These calculated values have been blurred a little, so none is exact

4H-SiC, Mg at a Si site paired with Mg substituting for Si
functional: approximate HSE06
remark: Mg_Si–Mg_Si can rearrange into a lower defect
binding energy of the pair in charge state +1: 0.55 eV

beta-Si3N4 (P63/m), nearest-neighbour pair of the C-on-Si substitution and substitutional Hf on the Si site
functional: approximate HSE06
location of ε(0/-1) above the valence band edge: 3.56 eV

m-HfO2, F replacing an O atom
functional: approximate HSE06
location of ε(0/-1) above the valence band edge: 5.96 eV

β-Ga2O3, F_O-N_O pair
functional: approximate HSE06
remark: F_O–N_O(+4) may not be converged
binding energy associated with F_O(+1) + N_O(+3) → F_O–N_O(+4): -1.35 eV

monoclinic ZrO2 (P21/c), complex of Ge at a Zr site and an Y_Zr substitution
functional: approximate HSE06
E_C − ε(-1/-3): 1.29 eV

zinc-blende GaAs (F-43m), complex of substitutional Be on the Ga site and the Zn_Ga substitutional defect at nearest-neighbour separation
functional: approximate HSE06
binding energy (positive if they attract) (Be_Ga(-1) + Zn_Ga(-1) → Be_Ga–Zn_Ga(-2)): -0.13 eV

ZnTe, Te-site Cl with an adjacent Te vacancy carrying total charge +1, zinc-blende
functional: approximate HSE06
migration barrier (in all three dimensions): 2.3 eV

rock-salt MgO, interstitial Sn in charge state +2
functional: approximate r2SCAN
activation energy for migration (in all three dimensions): 1.55 eV

zinc-blende GaP, single O atom replacing P in the first coordination shell of substitutional Te on the P site
functional: approximate HSE06
binding energy associated with O_P(+1) + Te_P(+1) → O_P–Te_P(+2): -0.36 eV

wurtzite GaN (P63mc), C_Ga-In_Ga pair
functional: approximate HSE06
binding energy (positive if they attract) (Fermi level at the valence band's top): 0.9 eV

α-Al2O3, single F atom replacing O in the first coordination shell of a vacancy on the Al sublattice
functional: approximate HSE06
remark: v_Al can rearrange into a lower defect
binding energy evaluated at mid-gap: 1.78 eV

rhombohedral LaAlO3, nearest-neighbor pair of interstitial H and F replacing an O atom
functional: approximate HSE06
energy lowering upon pairing, F_O(+1) + H_i(-1) → F_O–H_i(0): 0.59 eV

silicon, As on Si's site next to interstitial Si
functional: approximate HSE06
remark: As_Si–Si_i(-1) has rearranged away from the named sites
pair binding energy at total charge -1: 1.37 eV

alpha-quartz SiO2 (P3221), Ga on Si's site next to Ge on Si's site
functional: approximate HSE06
defect-pair binding energy for Ga_Si(0) + Ge_Si(0) → Ga_Si–Ge_Si(0): 0.56 eV

zinc-blende AlAs, nearest-neighbour pair of Si on the Al sublattice and substitutional Te on the As site
functional: approximate HSE06
binding energy (positive if they attract) (between neutral defects): 1.01 eV

Hf0.5Zr0.5O2 in hafnia's polar orthorhombic form, with Hf and Zr in alternate (001) planes, Ga_Hf-N_O pair
functional: approximate HSE06
reaction energy gain for Ga_Hf(-1) + N_O(-1) → Ga_Hf–N_O(-2): 0.03 eV